Estimates for ideal, clean interfaces

Calculations on cubic HfRu (110) on top of tetragonal WSi<sub>2</sub> (001) with ML-predicted r2SCAN+rVV10 yield a work of separation of 4.36 J/m².

Calculations on Sr(001) on KTaO3(110) (cubic perovskite structure) with ML-predicted r2SCAN+rVV10 (remark: this method failed a lab check: a work of adhesion's change between two substrates) yield a work of separation of 1.15 J/m².

With ML-predicted r2SCAN+rVV10, we obtain for cubic K<sub>2</sub>PdCl<sub>6</sub> (110) on top of cubic spinel ZnAl<sub>2</sub>S<sub>4</sub> (110) a work of separation of 0.35 J/m².

With ML-predicted r2SCAN+rVV10, we obtain for SiO<sub>2</sub> (100) (P4<sub>1</sub>2<sub>1</sub>2) on top of rhombohedral BaGeF<sub>6</sub> (10-10) a work of separation of 1.39 J/m².

Calculations on TiSi<sub>2</sub> (010) (Cmcm) on top of tetragonal BaWO<sub>4</sub> (001) with ML-predicted r2SCAN+rVV10 (remark: this method failed a lab check: work of separation) yield a work of separation of 1.38 J/m².

With ML-predicted r2SCAN+rVV10, we obtain for cubic SrS (100) on top of rhombohedral CuFeO<sub>2</sub> (01-12) a work of separation of 0.7 J/m².

With ML-predicted r2SCAN+rVV10, we obtain for 3C-Ag (111) on top of cubic K<sub>2</sub>SnCl<sub>6</sub> (110) (remark: this method failed a lab check: work of separation) a work of separation of 0.3 J/m².

Calculations on marcasite-type NiSb<sub>2</sub> (010) on top of cubic HgF<sub>2</sub> (111) with ML-predicted r2SCAN+rVV10 (remark: this method failed a lab check: work of separation) yield a work of separation of 1.37 J/m².

Calculations on V (110) in contact with Ni<sub>2</sub>B (101) with ML-predicted r2SCAN+rVV10 (remark: this method has passed no lab check, and failed one on pairs that react) yield a work of separation of 5.28 J/m².

With ML-predicted r2SCAN+rVV10, we obtain for P6322 BaAl2O4(0001) on R-3c Cr2O3(0001) a work of separation of 3.82 J/m².

Calculations on hexagonal Tb (10-10) on top of orthorhombic CaTi<sub>2</sub>O<sub>4</sub> (021) with ML-predicted r2SCAN+rVV10 yield a work of separation of 3.15 J/m².

With ML-predicted r2SCAN+rVV10, we obtain for fcc Cu (110) on top of tetragonal AgGaSe<sub>2</sub> (101) (remark: this method failed a lab check: work of separation) a work of separation of 1.65 J/m².

With ML-predicted r2SCAN+rVV10, we obtain for P-4m2 InGaSb2(100) [zincblende (110)] on R-3 CaSnO3(10-14) a work of separation of 0.71 J/m².

With ML-predicted r2SCAN+rVV10, we obtain for C15 PrPt<sub>2</sub> (110) on top of rhombohedral Ni<sub>3</sub>S<sub>2</sub> (10-11) a work of separation of 2.1 J/m².

With ML-predicted r2SCAN+rVV10, we obtain for Cu(111) on Na2O(111) (antifluorite structure) (remark: this method failed a lab check: a work of adhesion's change between two substrates) a work of separation of 0.6 J/m².

Calculations on B2 LiTl (111) on top of tetragonal TaO<sub>2</sub> (100) with ML-predicted r2SCAN+rVV10 yield a work of separation of 1.01 J/m².

Calculations on NaCl-type InTe (100) on top of hexagonal MoP (0001) with ML-predicted r2SCAN+rVV10 yield a work of separation of 2.86 J/m².

With ML-predicted r2SCAN+rVV10, we obtain for P63/mmc Co(0001) on Pm-3m ThRh3(111) a work of separation of 3.73 J/m².

With ML-predicted r2SCAN+rVV10, we obtain for P6/mmm NbAu2(11-20) on I-42d ZnSiAs2(110) (remark: this method failed a lab check: work of separation) a work of separation of 1.99 J/m².

With ML-predicted r2SCAN+rVV10, we obtain for hexagonal Mg (10-10) on top of palmierite-type Ba<sub>3</sub>P<sub>2</sub>O<sub>8</sub> (01-15) (remark: this method failed a lab check: work of separation) a work of separation of 0.88 J/m².

With ML-predicted r2SCAN+rVV10, we obtain for Ca (111) in contact with BaO-terminated BaZrO<sub>3</sub> (001) (remark: this method failed a lab check: a work of adhesion's change between two substrates) a work of separation of 0.85 J/m².

Calculations on hexagonal TaSi<sub>2</sub> (10-10) on top of rhombohedral NaHoS<sub>2</sub> (10-14) with ML-predicted r2SCAN+rVV10 (remark: this method failed a lab check: work of separation) yield a work of separation of 1.27 J/m².

Calculations on hexagonal LaGa<sub>2</sub> (10-12) on top of cubic PdCu<sub>3</sub> (110) with ML-predicted r2SCAN+rVV10 yield a work of separation of 2.95 J/m².

Calculations on P63/mmc Pr(0001) on P63/mmc Hf3Al3C5(0001) with ML-predicted r2SCAN+rVV10 yield a work of separation of 2.5 J/m².

With ML-predicted r2SCAN+rVV10, we obtain for trigonal CaZn<sub>2</sub>P<sub>2</sub> (0001) on top of trigonal MgCl<sub>2</sub> (0001) a work of separation of 0.19 J/m².

Calculations on hexagonal Ti (0001) on top of cubic TaC (100) with ML-predicted r2SCAN+rVV10 yield a work of separation of 3.78 J/m².

With ML-predicted r2SCAN+rVV10, we obtain for h-YInO<sub>3</sub> (10-10) on top of stannite-type Cu<sub>2</sub>CdGeTe<sub>4</sub> (001) a work of separation of 0.78 J/m².

Calculations on RuAl (110) in contact with Sr-terminated SrZrO<sub>3</sub> (010) with ML-predicted r2SCAN+rVV10 (remark: this method failed a lab check: a work of adhesion's change between two substrates) yield a work of separation of 0.99 J/m².

With ML-predicted r2SCAN+rVV10, we obtain for tetragonal TaP (103) on top of hexagonal HfB<sub>2</sub> (10-11) a work of separation of 2.83 J/m².

With ML-predicted r2SCAN+rVV10, we obtain for cubic NiMnSb (110) on top of t-ZrO<sub>2</sub> (100) (remark: this method failed a lab check: work of separation) a work of separation of 1.38 J/m².

Calculations on R-3m KHoS2(10-14) on Cmc21 K2S3(110) with ML-predicted r2SCAN+rVV10 yield a work of separation of 0.39 J/m².

With ML-predicted r2SCAN+rVV10, we obtain for fcc Cu (100) on top of cubic MgPd (100) a work of separation of 3.06 J/m².